Approximate values from a learned model for possibly hypothetical materials (not simulated directly).

ML-r2SCAN+U and HSE06 gives monoclinic Ca2AlTiO5 (Cm) a high-frequency dielectric constant of 3.74.

ML-HSE06 predicts that monoclinic CuSc2O4 (P2/c) has a high-frequency dielectric constant of 4.34.

ML-HSE06, on the structure from r2SCAN+U predicts that triclinic Cs2Fe2ZrCr6O24 (P-1) has a high-frequency dielectric constant of 3.47.

ML-r2SCAN gives MgCdGe2P4 (I-4) a high-frequency dielectric constant of 9.5.

ML-r2SCAN predicts that monoclinic Ba2WO5 (C2/m) has a high-frequency dielectric constant of 3.50.

ML-r2SCAN gives orthorhombic DyAl3Ga4Ge4O20 (P212121) an electronic dielectric permittivity ε_el (r2SCAN meta-GGA) of 3.45.

ML-HSE06 gives monoclinic silver arsenate (C2/c) a high-frequency dielectric constant of 4.18.

ML-HSE06 gives MgTi2VO6 (R3) a high-frequency dielectric constant of 6.47.

ML-HSE06 gives orthorhombic CaPdP2O7 (Imma) a high-frequency dielectric constant of 3.09.

ML-HSE06 predicts that C4H8Br2SnO2 (C2/c) has a high-frequency dielectric constant of 3.12.

ML-HSE06 predicts that triclinic Zr15TcO32 (P1) has a high-frequency dielectric constant of 4.64.

ML-HSE06 predicts that trigonal La2YGa3O9 (P3c1) has a high-frequency dielectric constant of 4.16.

ML-HSE06 predicts that Zn2Ti3O8 (P-1) has a high-frequency dielectric constant of 4.76.

ML-r2SCAN predicts that monoclinic K(NH3)NH2 (P21/m) has a high-frequency dielectric constant of 2.45.

ML-r2SCAN gives CuCaF4 (Pnma) a high-frequency dielectric constant of 2.53.

ML-HSE06 gives GdCd3AlTi3O12 (R-3) a high-frequency dielectric constant of 4.96.